Calculated results with some random noise added

molybdenite (MoS2) (P6_3/mmc), vacancy on the Mo sublattice adjacent to S-site Cl by approximate HSE → pairing energy for neutral defects (> 0 is attractive) 2.42 eV
CaF2 (Fm-3m), vacancy on the F sublattice adjacent to Ca-site Na by approximate HSE → pairing energy for neutral defects (> 0 is attractive) 7.03 eV
wurtzite AlN (P6_3mc), Al-site Si adjacent to Al-site Ge by approximate HSE → pairing energy for Ge_Al^- + Si_Al^+ ⇌ (Ge_Al–Si_Al)^0 (> 0 is attractive) 1.01 eV
monoclinic O2Zr (P2_1/c), Zr-site Si adjacent to Zr-site La by approximate HSE → pairing energy for La_Zr^- + Si_Zr^0 ⇌ (La_Zr–Si_Zr)^- (> 0 is attractive) 0.23 eV